Formula	Space group	Case	Method	Remark	Result
crystalline Ti3TaN4 deposited on a-HfO2, interfacial oxygen 4.5 nm⁻²	-	-	ML-DFT (r2SCAN)	a learned potential made the glass; this method failed a lab check	effective work function 4.93 eV
Bi2YNbO7	Imma, orthorhombic	-	ML-HSE06, on the structure from r2SCAN	-	electronic permittivity 5.66
Au(001) deposited on LaInO3(001)	-	-	ML-r2SCAN+rVV10 with HSE06 band edges	-	electron barrier 2.17 eV
CsOH·3H2O	P2_1/c, monoclinic	Ba substitutional on Cs	ML-hybrid DFT (HSE06)	further charges may be stable	transition level above valence band (+1/0) 6.40 eV
CrNi2Ir	Pnma, orthorhombic	-	ML-DFT (r2SCAN)	-	shear modulus 101 GPa
LaNi2(100) contact on Y2O3(110)	-	-	ML-r2SCAN+rVV10 with HSE06 band edges	this method failed a lab check	electron barrier 1.21 eV
SrP5	P2_1, monoclinic	(10-1) surface plane	ML-DFT (r2SCAN)	-	surface energy 0.56 J/m2
glassy B-Hf-Ti-O (cation ratio B:Hf:Ti = 61:21:18)	-	-	ML-r2SCAN+rVV10	a learned potential made the glass	Young's modulus 72 GPa
Li6TlSi6B3	Fm-3m	-	ML-DFT (r2SCAN)	-	mean linear thermal expansion at 300 K 17.6 ppm/K
2L-TaOsSe4	-	-	ML-r2SCAN+rVV10	this method failed a lab check	work of separation 0.356 J/m²
U4GeClS2	Pc	-	ML-DFT (r2SCAN)	-	bulk modulus 66 GPa
Ta3VW6	P2_1/m, monoclinic	-	ML-DFT (r2SCAN)	-	estimated band gap 0.00 eV